Surrogate-model predictions

A15 Cr3Si(110) deposited on tetragonal AgInSe2(101); surrogate r²SCAN+rVV10 (remark: this method failed a lab check: work of separation); work of separation per unit area: 2.77 J/m^2
body-centered cubic Li(110) deposited on cubic NiMnSb(110); surrogate r²SCAN+rVV10; work of separation per unit area: 1.86 J/m^2
hexagonal Ru(10-10) deposited on orthorhombic NbB(111); surrogate r²SCAN+rVV10; work of separation per unit area: 5.5 J/m^2
face-centered cubic Pt(110) deposited on rhombohedral KYS2(10-14); surrogate r²SCAN+rVV10 (remark: this method failed a lab check: work of separation); work of separation per unit area: 2.07 J/m^2
Li(110)/Pd2Si(11−21); surrogate r²SCAN+rVV10 (remark: this method has passed no lab check, and failed one on pairs that react); interface separation energy: 2.29 J/m^2
tetragonal PdHg(110) deposited on tetragonal WB(001); surrogate r²SCAN+rVV10; work of separation per unit area: 2.43 J/m^2
I4/mcm W5Si3(101) on I-42m V3S(101); surrogate r²SCAN+rVV10; work of separation per unit area: 4.35 J/m^2
Pm-3m CsCl(100) on Ia-3 Pr2O3(100); surrogate r²SCAN+rVV10; work of separation per unit area: 0.85 J/m^2
hexagonal Nb2GaC(0001) deposited on B3 BeTe(110); surrogate r²SCAN+rVV10 (remark: this method failed a lab check: work of separation); work of separation per unit area: 2.26 J/m^2
cubic Ir(100) deposited on cubic LaN(100); surrogate r²SCAN+rVV10 (remark: this method failed a lab check: work of separation); work of separation per unit area: 2.83 J/m^2
tetragonal Ti3Ge(110) deposited on cubic Nb3Sn(100); surrogate r²SCAN+rVV10; work of separation per unit area: 3.4 J/m^2
cubic TbHg(100) deposited on trigonal SiTe2(01-11); surrogate r²SCAN+rVV10; work of separation per unit area: 2.54 J/m^2